Calculated results with some random noise added

1. monoclinic zirconium dioxide, F_O–F_O pair: approximate HSE transition level ε(+/0) measured from the VBM 5.5 eV
2. alpha-aluminum oxide, Ge_Al–Hf_Al pair: approximate HSE (remark: some electrons of Ge_Al–Hf_Al(-4) may be the host's own; Ge_Al–Hf_Al(-4) may not be converged; the host may rearrange around Ge_Al–Hf_Al(-4)) transition level ε(2-/4-) measured from the VBM 7.8 eV
3. cubic Y2O3 (Ia-3), Ge on Y's site next to a vacancy of Y: approximate HSE (remark: the host may rearrange around Ge_Y–v_Y(+1)) transition level ε(+/2-) measured from the VBM 1.67 eV
4. monoclinic HfO2 (P21/c), F on O's site next to Sr on Hf's site: approximate HSE (remark: at or just beyond a band edge in HSE06) transition level ε(-/2-) measured from the VBM 5.49 eV
5. diamond-cubic germanium, As_Ge–Vac_Ge pair: approximate HSE transition level ε(0/-) measured from the VBM 0.26 eV
6. 4H-silicon carbide, Sc_Si–C_i pair: approximate HSE (remark: Sc_Si–C_i(+3) can rearrange into a lower defect; Sc_Si–C_i(+3) may not be converged) transition level ε(3+/+) measured from the VBM -0.28 eV
7. wurtzite aluminum nitride (P6_3mc), C_N–Ga_Al pair: approximate HSE transition level ε(+/0) measured from the VBM 1.09 eV
8. wurtzite gallium nitride (P6_3mc), Ca_Ga–Vac_N pair: approximate HSE transition level ε(2+/+) measured from the VBM 0.69 eV
9. β-gallium(III) oxide (C2/m), Li_Ga–Li_Ga pair: approximate HSE (remark: Li_Ga–Li_Ga(-4) may not be converged) transition level ε(3-/4-) measured from the VBM 3.45 eV
10. diamond cubic Si (Fd-3m), Au on Si's site next to Bi on Si's site: approximate HSE (remark: at or just beyond a band edge in HSE06) transition level ε(2+/+) measured from the VBM -0.03 eV
11. zincblende gallium arsenide (F-43m), Mg_Ga–Vac_Ga pair: approximate HSE (remark: Mg_Ga–v_Ga can rearrange into a lower defect) transition level ε(2-/3-) measured from the VBM 0.68 eV
12. h-boron nitride, C_N–Vac_N pair: approximate HSE (remark: C_N–v_N(0) has rearranged away from the named sites; C_N–v_N(-1) has rearranged away from the named sites) transition level ε(0/-) measured from the VBM 4.84 eV
13. cubic diamond (carbon), B_C–Be_C pair: approximate HSE transition level ε(0/-) measured from the VBM 0.83 eV